Machine-learning estimates, not calculations

| Crystal | Space group | Case | Functional | Result |
|---|---|---|---|---|
| bixbyite In2O3 | - | C_O–V_O pair in charge state 0 | ML-predicted r2SCAN | migration barrier 1.98 eV |
| Hf0.5Zr0.5O2 in hafnia's polar orthorhombic form, with Hf and Zr in alternate (001) planes | - | 0 state of Ta in interstitial configuration | ML-predicted r2SCAN | migration barrier 1.93 eV |
| BeO | P63mc | phosphorus migration by the interstitial mechanism, wurtzite, charge +5 | surrogate HSE06 | migration energy 3.56 eV |
| HfSiO4 | I41/amd | zinc migration by the interstitial mechanism, zircon-type, charge +1 | surrogate r2SCAN | diffusion barrier 0.18 eV |
| rock-salt MgO | - | diffusing As interstitials with charge +1 | ML-HSE06 | migration barrier 1.09 eV |
| Al2O3 | R-3c | interstitial S diffusion, corundum, charge 0 | ML-HSE06 | migration enthalpy 1.38 eV |
| 3C-SiC | - | +1 state of vacancy-assisted Mn on C sites (with V_C) | ML-predicted r2SCAN | energy barrier for diffusion (excluding formation) 5.83 eV |
| polar orthorhombic HfO2 | - | Ti in interstitial configuration with charge 0 | ML-HSE06 | migration barrier 2.35 eV |
| ZnS | F-43m | +1 state of interstitially diffusing Ga, zinc-blende | surrogate HSE06 | hopping barrier for long-range diffusion 0.96 eV |
| Sc2O3 | - | Fe atom at an interstitial site [0], bixbyite | ML-predicted r2SCAN | migration barrier 0.94 eV |
| ZrO2 | P42/nmc | Ti_i in charge state +2, tetragonal | ML-HSE06 | rate-limiting migration barrier 2.02 eV |
| ZnTe | F-43m | vacancy-mediated Se diffusion, zinc-blende, on Te's site, paired with a vacancy of Te, charge 0 | ML-r2SCAN | migration barrier 2.01 eV |
| zinc-blende AlAs | - | Cu_int [0] | ML-r2SCAN | activation energy for migration 0.41 eV |
| zinc-blende GaP | - | C atom at an interstitial site carrying total charge -2 | surrogate HSE06 | activation energy for migration 1.21 eV |
| InGaZnO4 | P2/m | Te interstitial carrying total charge +2, ordered crystalline | surrogate r2SCAN | migration barrier 1.21 eV |
| cubic BN | - | Ca on interstitial sites with charge +2 | ML-estimated HSE06 | migration barrier 1.96 eV |
| GeO2 | - | Nb interstitial carrying total charge +3, α-quartz | ML-estimated HSE06 | migration energy 1.73 eV |
| bulk 2H-WSe2 | - | diffusing Br interstitials in the -1 charge state | ML-predicted r2SCAN | activation energy for migration 1.26 eV |
| zinc-blende InP | - | In-site Al with an adjacent In vacancy [-3] | estimated HSE06 | rate-limiting migration barrier 2.32 eV |
| diamond | - | Ga substituting C and migrating via a C vacancy with charge -1 | ML-estimated r2SCAN | diffusion barrier 9.01 eV |